ML estimates for known or invented materials (not simulated directly):

## β-Al0.25In0.25Ga1.5O3/β-Ga0.5Al1.5O3 on β-Al0.5In0.5GaO3(−201)
an ML model of a dielectric-dependent hybrid + spin-orbit coupling results
remark: this method failed a lab check
CBM of β-Al1.5Ga0.5O3 relative to β-Al0.25In0.25Ga1.5O3: 0.97 eV

## La0.5Bi0.5Al0.75Sc0.25O3/LaAlO3 on SrTiO3(001)
an ML model of a dielectric-dependent hybrid + spin-orbit coupling results
remark: this method failed a lab check
CBM of LaAlO3 relative to La0.5Bi0.5Al0.75Sc0.25O3: 0.98 eV

## LaIn0.75Al0.25O3/LaSc0.75Ga0.25O3 on Ba0.5Pb0.5TiO3(001)
an ML model of a dielectric-dependent hybrid + spin-orbit coupling results
remark: this method failed a lab check
CBM of LaGa0.25Sc0.75O3 relative to LaAl0.25In0.75O3: 0.85 eV

## SrTi0.25Hf0.75O3/BaGe0.5Sn0.5O3 on Ba0.5Ca0.5ZrO3(001)
an ML model of a dielectric-dependent hybrid + spin-orbit coupling results
remark: this method failed a lab check
CBM of BaSn0.5Ge0.5O3 relative to SrHf0.75Ti0.25O3: -2.81 eV

## K0.5Na0.5Ta0.25Nb0.75O3/AgTa0.25Nb0.75O3 on SrTiO3(001)
an ML model of a dielectric-dependent hybrid + spin-orbit coupling results
remark: this method failed a lab check
CBM of AgTa0.25Nb0.75O3 relative to K0.5Na0.5Ta0.25Nb0.75O3: -0.06 eV

## β-Ga1.5Al0.5O3/β-Al0.75In0.5Ga0.75O3 on β-Al0.5In0.25Ga1.25O3(−201)
an ML model of a dielectric-dependent hybrid + spin-orbit coupling results
remark: this method failed a lab check
CBM of β-Al0.75In0.5Ga0.75O3 relative to β-Al0.5Ga1.5O3: -0.07 eV

## β-Ga2O3/β-Ga1.5In0.5O3 on β-Al0.25Ga1.75O3(001)
an ML model of a dielectric-dependent hybrid + spin-orbit coupling results
remark: this method failed a lab check
CBM of β-In0.5Ga1.5O3 relative to β-Ga2O3: -0.37 eV

## β-AlGa0.5In0.5O3/β-Al1.25In0.25Ga0.5O3 on β-Al0.75Ga1.25O3(−201)
an ML model of a dielectric-dependent hybrid + spin-orbit coupling results
remark: this method failed a lab check
CBM of β-Al1.25In0.25Ga0.5O3 relative to β-AlIn0.5Ga0.5O3: 0.54 eV